Zn₄Te₃Se (#121) by ML-r2SCAN+rVV10 => shear modulus G 26.3 GPa
FeSi₃ (#64) by ML-r2SCAN => shear modulus G 118 GPa
NaGeAsO₆ (#12) by ML-r2SCAN => shear modulus G 47.0 GPa
IrPuGeSe₄ (#8) by ML-r2SCAN => shear modulus G 33.4 GPa
YPd3B2 (P6/mmm) by ML-PBEsol => shear modulus G 75 GPa
Mn₂Co₁₄Mo₈C₉ (#217) by ML-r2SCAN => shear modulus G 119 GPa
IrW₂ (#227) by ML-r2SCAN => shear modulus G 168 GPa
Y₂AlSi₂ (#71) by ML-r2SCAN => shear modulus G 65 GPa
Ti₄Co₈Ga₃Ge (#166) by ML-r2SCAN => shear modulus G 108 GPa
TiMn₂GaFe₄ (#146) by ML-r2SCAN => shear modulus G 62 GPa
CaBe₂N₂ (#140) by ML-r2SCAN => shear modulus G 73 GPa
BiSr₂Al₃Te₆ (#115) by ML-PBEsol => shear modulus G 15.7 GPa
SrCrSi (#129) by ML-r2SCAN => shear modulus G 26.8 GPa
U₈VW₂La (#156) by ML-r2SCAN+rVV10 => shear modulus G 72 GPa
Mg₁₃Zr₂CoIr₃Au (#38) by ML-r2SCAN => shear modulus G 36.2 GPa
Sr₂₄Ru₅ReO₃₆ (#147) by ML-r2SCAN => shear modulus G 50 GPa